{"formula": "SnW deposited on a-Al2O3", "xc": "ML-DFT (r2SCAN)", "remark": "a learned potential made the glass", "ideal work of separation with unrelaxed surfaces [J m-2]": 0.35}
{"formula": "Pt5Te4", "sg": "P21/c, monoclinic", "xc": "ML-DFT-PBEsol", "resistivity ρ at 300 K [micro-ohm cm]": 20.0}
{"formula": "Au(001) deposited on LaOBr(001)", "xc": "ML-r2SCAN+rVV10 with HSE06 band edges", "Schottky barrier height for electrons [eV]": 1.94}
{"formula": "melt-quenched amorphous Se-Te-Ge-P (38 at.% Te, 11 at.% Ge and 6 at.% P, balance Se)", "xc": "ML-r2SCAN+rVV10", "remark": "a learned potential made the glass", "mass density (ρ) [g/cm³]": 4.78}
{"formula": "ZnSe0.6875S0.3125/Zn0.5625Mg0.4375S0.75Te0.25 heterostructure, coherently strained to (001)-oriented InP", "xc": "ML-HSE06 + SOC", "remark": "this method failed a lab check", "band offset VBM(ZnS0.3125Se0.6875) − VBM(Zn0.5625Mg0.4375S0.75Te0.25) [eV]": 0.01}
{"formula": "ZrCo2Si3(131)", "sg": "Cmcm, orthorhombic", "xc": "ML-DFT (r2SCAN)", "workfunction [eV]": 4.47}
{"formula": "Rb16Pu7HfF48", "sg": "P63cm, hexagonal", "xc": "ML-hybrid DFT (HSE06)", "predicted energy band gap [eV]": 3.52}
{"formula": "Sc6La2Al", "sg": "Immm, orthorhombic", "case": "neutral Sc-site vacancy (VSc), Sc-rich", "xc": "ML-DFT (r2SCAN)", "ΔE_f [eV]": 1.35}
{"formula": "Os(0001) on KTaO3(110) (cubic perovskite structure)", "xc": "ML-r2SCAN+rVV10", "remark": "this method failed a lab check", "ideal work of separation [J m-2]": 1.17}
{"formula": "amorphous As46Pr30Al24 oxide", "xc": "ML-DFT (r2SCAN)", "remark": "a learned potential made the glass", "predicted E_g including tail states [eV]": 3.82}
{"formula": "melt-quenched amorphous Ge32.4Si5.3O36.1N26.2", "xc": "ML-r2SCAN+rVV10", "remark": "a learned potential made the glass", "mass density (ρ) [g/cm³]": 4.22}
{"formula": "La2CuSiI", "sg": "P63/mmc", "case": "(10-12) surface", "xc": "ML-DFT (r2SCAN)", "workfunction [eV]": 2.88}
{"formula": "Pt5SnP(001)", "sg": "P4/mmm, tetragonal", "xc": "an ML model of the study of adsorption in HSE06+D4 (starting from r2SCAN's structures)", "E_ads(N) from HSE06+D4 [eV]": 0.02}
{"formula": "hexagonal MnTe(10-12)/monoclinic Nb2O5(001) heterojunction, fit 2", "xc": "ML-r2SCAN+rVV10 with HSE06 band edges", "band offset VBM(MnTe) − VBM(Nb2O5) [eV]": 3.87}
{"formula": "amorphous Ta67Si26Ca7 oxide", "xc": "ML-r2SCAN+rVV10", "remark": "a learned potential made the glass", "mass density (ρ) [g/cm³]": 5.98}
{"formula": "hexagonal SrPd5(10-10) deposited on monoclinic In2Si2O7(110)", "xc": "ML-r2SCAN+rVV10", "remark": "this method failed a lab check", "ideal work of separation [J m-2]": 1.54}